Estimates, from a fitted model

compound | ML-estimated formation enthalpy [eV/at.]
Cr₃Er = 0.04
Eu₇Si₁₀ = -0.65
ErH₃ = -0.62
Ge3As2 = -0.05
AgAuI4 = -0.16
CoRu₄ (space group Fm3̄m) = 0.05
PtMg = -0.80
CaB₄ = -0.44